At the ML-r2SCAN level, a tungsten digermanide/cadmium sulfide (0001) Schottky contact shows a γ$_{int}$ of 1.16 J/m^2.